Estimated by a model fitted to DFT

Q: What does surrogate r2SCAN+rVV10 give for a L10 NbIr (100)/monoclinic Nb<sub>2</sub>Se (001) stack?
A: The work of separation is 2.6 J/m².

Task: estimate the surrogate r2SCAN+rVV10 result for a CsCl-type SmRh (110)/cubic CdS (110) stack (remark: this method failed a lab check: work of separation).
Answer: work of separation 1.7 J/m²

Q: What does surrogate r2SCAN+rVV10 give for a hexagonal Ti<sub>2</sub>AlC (0001)/scheelite CaWO<sub>4</sub> (101) stack (remark: this method failed a lab check: work of separation)?
A: The work of separation is 1.8 J/m².

Task: estimate the surrogate r2SCAN+rVV10 result for a hexagonal NbAu<sub>2</sub> (11-20)/antifluorite Ir<sub>2</sub>P (110) stack.
Answer: work of separation 3.7 J/m²